Approximate values from a learned model for materials that may not exist (not first-principles results).

monoclinic Mg2TiB2P2O12 (space group #8) / ML-r2SCAN+rVV10 / predicted band gap: 2.93 eV
a-TaYO4/GaSb gate stack / ML-r2SCAN with hybrid band edges (remark: a learned potential made the glass; this method failed a lab check) / electron barrier: 1.86 eV
triclinic Sc2GeO4(CO3) (space group #2) / ML-r²SCAN / hole mass: 5.8 m_e
Ga36Te64 glass / ML-r2SCAN+rVV10 (remark: a learned potential made the glass) / Young's modulus: 27.5 GPa
SiLaYOxNy glass (Si:La:Y = 70:25:5, O:N = 62:38) / ML-r2SCAN+rVV10 (remark: a learned potential made the glass) / formation energy: -2.47 eV/atom
interface between crystalline HfAlC2 and a-HfO2 / ML-r²SCAN (remark: a learned potential made the glass; this method failed a lab check) / effective work function: 3.63 eV
monoclinic K3(SH)S (space group #14) / ML-HSE / predicted band gap: 3.21 eV
NaF(100) (Fm-3m)/LiRhO2(0001) (R-3m) / ML-r2SCAN+rVV10 with HSE06 band edges / valence offset (film less substrate): -3.99 eV
amorphous Sn65Zn30Ga5 oxide / ML-r2SCAN+rVV10 (remark: a learned potential made the glass) / Young's modulus: 121 GPa
single-layer GaSe/Fe(110) / ML-r2SCAN+rVV10 with HSE06 band edges (remark: this method failed a lab check) / electron barrier: 0.85 eV
monoclinic NaPd3InAu (space group #8), neutral vacancy on the Pd sublattice (VPd), in the palladium-rich limit / ML-r²SCAN / formation energy: 0.77 eV
interface between largely disordered W3Ta and a-Al2O3 / ML-r²SCAN (remark: a learned potential made the glass; this method failed a lab check) / effective work function: 4.14 eV
Ba2Bi2O5(100) (P2_1/c)/Gd2O3(110) (Ia-3) / ML-r2SCAN+rVV10 with HSE06 band edges (remark: 4f levels left out) / valence offset (film less substrate): 0.95 eV
monoclinic KLiSnSe2 (space group #12) / ML-HSE / electronic permittivity: 5.45
junction between HgZnS (50% Hg) and In0.5625Al0.125Ga0.3125P, pseudomorphic on GaAs(001) / ML-HSE06+SOC (remark: this method failed a lab check) / electron barrier from the first layer into the second: 0.92 eV
trigonal HgAlTeBr (space group #156) / ML-r2SCAN+rVV10 / hole mass: 0.62 m_e
tetragonal Al2SnAs18Se7 (space group #132) / ML-r2SCAN+rVV10 / bulk modulus: 27.1 GPa
V2AlC contact on 4H-SiC(0001) / ML-r2SCAN with HSE06 band edges (remark: this method failed a lab check) / electron barrier: 0.50 eV
F-43m BeS(111)B on P41212 MgAs4(101) / ML-r2SCAN+rVV10 (remark: this method failed a lab check) / work of separation: 0.79 J/m²
tetragonal CuBiInF6 (space group #102) / ML-r²SCAN / predicted band gap: 0.41 eV
single-layer GaTe/Nb2CS2 / ML-r2SCAN+rVV10 with HSE06 band edges (remark: this method failed a lab check) / electron barrier: 1.74 eV
monoclinic Tl2HgGa3Al4S12 (space group #4) / ML-r²SCAN / mean lattice thermal conductivity with one isotope of each element at 300 K by the Boltzmann equation in r2SCAN: 0.54 W/(m K)
tetragonal K2Mg3Zn4Te8 (space group #132) / ML-r²SCAN / electronic permittivity: 5.93
A15 W, Ga in dilute solid solution / ML-r²SCAN / heat of solution from its element: 0.50 eV